# ML estimates (not first-principles results)

We ran ML-hybrid DFT (HSE06) on Na8TeSeO10 (P-1) and found that its clamped-ion dielectric permittivity ε(∞) is 2.71.
When Ca2CrZrO6 (P21/c) is calculated with ML-r2SCAN+U (remark: without LO-TO splitting), the highest-frequency Γ mode without LO–TO splitting is 784 1/cm.
When Ag2Hf(BO3)2 (C2/m) is calculated with ML-r2SCAN and HSE06, the clamped-ion dielectric permittivity ε(∞) is 3.53.
We ran ML-r2SCAN+rVV10 on a-Ge45Te41Se14 (at.%) (remark: a learned potential made the glass) and found that its Young's modulus E is 26.8 GPa.